# A fitted model's guesses for known or invented materials

Cd0.1875Mg0.8125S/Si0.875Sn0.125 interface, strained to Si0.375Ge0.625 (001) by ML-HSE06 + SOC (remark: this method failed a lab check) → conduction band offset of Si0.875Sn0.125 with respect to Cd0.1875Mg0.8125S -0.39 eV
BeGe2O5 in P4/nmm, at 300 K by ML-r2SCAN → lattice thermal conductivity κ_l in the absence of isotopic disorder 15.8 W/mK
YPtGe in I4/mmm by ML-LDA → rigidity modulus 60 GPa
MgCl2(0001) [P-3m1] grown on Ge(110) [Fd-3m] by ML-r2SCAN+rVV10 with HSE06 band edges → valence band offset of MgCl2 with respect to Ge -4.33 eV
In0.125Al0.875As0.0625Sb0.9375/AlAs interface, strained to InAs0.8125Sb0.1875 (001) by ML-HSE06 + SOC (remark: this method failed a lab check) → valence band offset of In0.125Al0.875As0.0625Sb0.9375 with respect to AlAs 0.36 eV
K2AcBiTe4 in P2/m, (100) facet, from the bulk band edges by ML-r2SCAN → ionization potential (IP) 4.60 eV
a-SiMgAlYOx (Si:Mg:Al:Y = 57:25:15:3) by ML-r2SCAN (remark: a learned potential made the glass) → estimated energy gap including band tails 4.44 eV
amorphous niobium yttrium oxide (Y/(Nb+Y) = 0.05) by ML-r2SCAN (remark: a learned potential made the glass) → ε_s 23.9
CdSe in Pbca, (111) facet by ML-r2SCAN+rVV10 → γ_surf 0.42 J/m^2
CaInAl3 in I-4m2, (112) facet by ML-r2SCAN+rVV10 → γ_surf 0.76 J/m^2
a-In–As–Se (7 at.% In, 10 at.% As and 83 at.% Se) by ML-r2SCAN+rVV10 (remark: a learned potential made the glass) → ΔE_form -0.04 eV per atom
CoReSiO2N2 in Cm, (20-1) facet by ML-PBEsol → ionization potential (IP) 5.04 eV
HgTe2 in P3221, F on Te's site, in the growth that favours it most by ML-r2SCAN+rVV10 with HSE06 band edges (remark: further charges may be stable) → defect formation energy with E_F halfway between the VBM and CBM 1.04 eV
ordered MgTe0.5Se0.5 in Pna21, (210) facet by ML-r2SCAN → γ_surf 0.42 J/m^2
GaAs/In0.75Ga0.25As interface, strained to InP (001) by ML-HSE06 + SOC (remark: this method failed a lab check) → valence band offset of GaAs with respect to In0.75Ga0.25As 0.09 eV
Ti4NiC3 in P63/mmc, (10-11) facet by ML-PBEsol → γ_surf 2.34 J/m^2